Machine-learning estimates, not calculations

## VNi$_{3}$(001)/rhombohedral Ga$_{2}$O$_{3}$(10$\bar{1}$1)
estimated r²SCAN+rVV10 results
remark: this method failed a lab check: work of separation
ideal work of separation: 3.1 J m⁻²

## V$_{3}$S(110)/Ta$_{4}$N$_{5}$(001)
estimated r²SCAN+rVV10 results
ideal work of separation: 2.6 J m⁻²

## Fm-3m ZrB12(110) on F-43m ZnTe(110)
estimated r²SCAN+rVV10 results
remark: this method failed a lab check: work of separation
ideal work of separation: 1.34 J m⁻²

## Cd(0001) on Si-ended Mo5Si3(110) (W5Si3 structure)
estimated r²SCAN+rVV10 results
remark: this method has passed no lab check, and failed one on pairs that react
ideal work of separation: 1.36 J m⁻²